Estimates, from a fitted model

Columns: ML-estimated C12 [GPa]; ML-estimated formation enthalpy [eV per atom]; ML-estimated modulus of elasticity [GPa]; ML-estimated mean atomic volume [Å³]
V₀.₉₅Pt₀.₀₅ = 130 -0.10 135 13.76
DyEr₃Cl₁₂ = 13 -2.6 29.8 29.3
CuF = 62 -1.2 37.5 13.38
Sc₃SbS₃ = 35 -1.8 95 21.7
LiNi₂B₂C = 130 -0.26 168 9.15
Sr(BrO₃)₂ = 23 -0.8 41.7 16.37
LuAu₃ = 100 -0.65 104 18.59
Fe2.6325Cr0.2925Ca0.081Mg0.069Al1.9Si3O12 = 110 -2.8 236 9.64
GaLi₃ = 19 -0.21 34.5 16.39
MoS = 78 -0.69 160 16.16
Mo₃Sb₆.₄₇Te₀.₅₃ = 74 -0.12 153 22.2
V2.592Ta0.108Ga = 100 -0.24 172 14.21
BGaS₃ = 17 -0.74 59 19.45
HfZn = 90 -0.29 136 18.08
TaAu₃ = 160 -0.08 162 16.83
Tm2Nb17 (R-3m) = 110 -0.02 100 18.95
NbInS₄ = 27 -0.9 57 21.8
Fe₀.₉₈Mg₀.₀₂CO₃ = 110 -1.6 117 9.76
La2Co0.5132C2.0528 = 50 -0.42 101 19.05
rhombohedral ZrCoGa₄Ge₂ (R3̄m) = 70 -0.42 139 16.56
Fe0.82Mn0.18 = 110 0.01 209 12.07
cubic Hf(CrO₄)₂ (P2₁3) = 49 -2.2 75 15.29
rhombohedral Nb₇.₉Co₅.₁ (R3̄m) = 140 -0.12 221 15.01
La₂GdN₃ = 80 -1.6 173 17.39